Machine-learning estimates, not calculations

Ir (111)–monoclinic tungsten trioxide-structured WO3 (010) interface by ML-predicted r²SCAN+rVV10 (remark: this method failed a lab check: a work of adhesion's change between two substrates) => work of separation 0.6 J/m²
K3AuO (110) [Pm-3m]/ZnS (110) [F-43m] by ML-predicted r²SCAN+rVV10 => work of separation 0.6 J/m²
ThGe (100) [Fm-3m]/Co (100) [Fm-3m] by ML-predicted r²SCAN+rVV10 => work of separation 3.1 J/m²
R-3m LiPb(11-20) on Pnma SrCaSn(100) by ML-predicted r²SCAN+rVV10 (remark: this method failed a lab check: work of separation) => work of separation 0.8 J/m²
AlInN2 (100) [Pmc2_1] [wurtzite (11-20)]/BaI2 (001) [Pnma] by ML-predicted r²SCAN+rVV10 => work of separation 0.4 J/m²
Be (0001) [P6_3/mmc]/TiGa3 (101) [I4/mmm] by ML-predicted r²SCAN+rVV10 => work of separation 2.9 J/m²
Ni2In3 (01-11) [P-3m1]/CrSi2 (10-10) [P6_222] by ML-predicted r²SCAN+rVV10 (remark: this method failed a lab check: work of separation) => work of separation 2.6 J/m²
Os (0001)–scheelite-structured LiYF4 (112) interface by ML-predicted r²SCAN+rVV10 (remark: this method failed a lab check: a work of adhesion's change between two substrates) => work of separation 0.7 J/m²
Sr(001) on C(110) (diamond structure) by ML-predicted r²SCAN+rVV10 (remark: this method failed its lab check) => work of separation 2.2 J/m²
ZrC (100) [Fm-3m]/NbP (001) [I4_1md] by ML-predicted r²SCAN+rVV10 => work of separation 5.2 J/m²
CoGe (001) [C2/m]/ZrTe2 (0001) [P-3m1] by ML-predicted r²SCAN+rVV10 => work of separation 1.3 J/m²
Nb6C5 (110) [C2/m]/Co2B (110) [I4/mcm] by ML-predicted r²SCAN+rVV10 => work of separation 4.3 J/m²
I4/mcm Nb5Si3(100) on R-3c Ni3C(10-14) by ML-predicted r²SCAN+rVV10 => work of separation 4.7 J/m²
Li (100) [Im-3m]/NaInS2 (10-14) [R-3m] by ML-predicted r²SCAN+rVV10 (remark: this method failed a lab check: work of separation) => work of separation 1.4 J/m²
Co (111) [Fm-3m]/Ti2GaN (0001) [P6_3/mmc] by ML-predicted r²SCAN+rVV10 => work of separation 5.3 J/m²
Re (0001)–γ-LiAlO2-structured LiAlO2 (100) interface by ML-predicted r²SCAN+rVV10 (remark: this method failed a lab check: a work of adhesion's change between two substrates) => work of separation 0.7 J/m²